ML estimates (not calculations):

At the ML-r²SCAN with HSE06 band edges level, the Rh$_3$Te$_2$–AlP (001) interface (remark: this method failed a lab check) shows an n-SBH of 0.88 eV.
At the ML-r²SCAN+rVV10 level, tetragonal NbAs (001) covered by rhombohedral Cs$_2$O (0001) (remark: this method failed a lab check) shows a work of separation (WoS) of 0.54 J m-2.
At the ML-r2SCAN meta-GGA level, the (010) Li$_4$Ag$_3$P$_2$O$_7$ surface (P2/c, monoclinic) shows a surface energy γ of 0.48 J m-2.
At the ML-r2SCAN meta-GGA level, Rb2HgSnTe4 (I-42m) shows a bulk modulus K of 16.9 GPa.
According to ML-r2SCAN meta-GGA, the SiO$_2$/MgY interface (remark: a learned potential made the glass) has a work of adhesion W$_{ad}$ for rigid separation of 2.37 J m-2.
According to ML-r2SCAN meta-GGA, a V$_{Tl}^{×}$ center in TlScZr$_2$Se$_6$ (P$\bar{3}$1m, trigonal) (Tl-rich) has a defect formation energy of 1.33 eV.
According to ML-r²SCAN+rVV10, glassy SiSeS (atomic ratio Si:Se:S = 26:22:52) (remark: a learned potential made the glass) has a formation energy of -0.45 eV/atom.
At the ML-r²SCAN+rVV10 level, glassy Al$_{21.4}$Ge$_{9.5}$Na$_{5.6}$Ti$_{3.2}$O$_{60.3}$ (remark: a learned potential made the glass) shows a Young's modulus (Y) of 101 GPa.